## monoclinic Ba4 Ge5 In8 S6 (C2/m, monoclinic)
ML-r2SCAN meta-GGA results
effective mass of holes: 0.4 m_0

## monoclinic Bi1 F1 O4 W1 (C2/m, monoclinic)
ML-r2SCAN meta-GGA results
effective mass of holes: 1.9 m_0

## monoclinic Ce1 Cs2 Ge1 Se4 (P2/m, monoclinic)
ML-r2SCAN+rVV10 results
effective mass of holes: 1.1 m_0

## triclinic C7H6FGdS (P-1, triclinic)
ML-r2SCAN+rVV10 results
effective mass of holes: 4 m_0

## orthorhombic Ge1 N1 O1 Rb1 (Pca21, orthorhombic)
ML-r2SCAN meta-GGA results
effective mass of holes: 4 m_0

## rhombohedral Nb1 O24 Te5 V6 (R3, rhombohedral)
ML-r2SCAN+U results
effective mass of holes: 16 m_0

## Rb2CuBr3 (Pnma)
ML-r2SCAN+rVV10 results
effective mass of holes: 9 m_0

## double perovskite Sr2CaMoO6
ML-r2SCAN meta-GGA results
effective mass of holes: 6 m_0

## monoclinic Cl1 F1 O4 Ta2 (P21/c, monoclinic)
ML-r2SCAN+rVV10 results
effective mass of holes: 3.1 m_0

## monoclinic Ag1 In1 S1 Se1 (Cc, monoclinic)
ML-HSE06 with spin-orbit coupling where it matters, averaged at 300 K results
average effective mass of holes with the HSE06 hybrid functional: 0.6 m_0

## triclinic Al6 Mg5 O14 (P-1, triclinic)
ML-r2SCAN meta-GGA results
effective mass of holes: 5 m_0

## tetragonal Ba1 Ni2 O7 Sn2 (I4/mmm, tetragonal)
ML-r2SCAN+U results
effective mass of holes: 2.4 m_0

## tetragonal Cr1 K2 O4 Rb1 (I-4, tetragonal)
ML-r2SCAN+U results
effective mass of holes: 11 m_0

## rhombohedral F8 Li3 Na3 Zn1 (R-3m, rhombohedral)
ML-r2SCAN meta-GGA results
effective mass of holes: 7 m_0

## tetragonal Cs3 F7 Mn1 (P4/mbm, tetragonal)
ML-r2SCAN+U results
effective mass of holes: 5 m_0

## ScSeF (Pm)
ML-r2SCAN+rVV10 results
effective mass of holes: 0.6 m_0

## triclinic Al2 Lu1 O6 Sc1 (P1, triclinic)
ML-r2SCAN meta-GGA results
effective mass of holes: 3 m_0

## triclinic C6H7BrClN (P-1, triclinic)
ML-r2SCAN+rVV10 results
effective mass of holes: 6 m_0

## hexagonal ordered Cs2.5Li0.5Bi (P63/mmc, hexagonal)
ML-HSE06 with spin-orbit coupling where it matters, averaged at 300 K, over all directions results
average effective mass of holes with the HSE06 hybrid functional: 1.8 m_0

## tetragonal Ca3 F16 Ni4 Zn1 (I41/a, tetragonal)
ML-r2SCAN meta-GGA results
effective mass of holes: 26 m_0

## orthorhombic Cs2 F18 Fr1 Gd3 K6 (C222, orthorhombic)
ML-r2SCAN meta-GGA results
effective mass of holes: 27 m_0

## triclinic Cd(NH3)4C2O4 (P-1, triclinic)
ML-r2SCAN+rVV10 results
effective mass of holes: 7 m_0

## monoclinic Cr1 S4 Ta1 (P2/c, monoclinic)
ML-r2SCAN+U results
effective mass of holes: 1.3 m_0

## Ba2Hf2SiMoO11 (C2)
ML-r2SCAN meta-GGA results
effective mass of holes: 4 m_0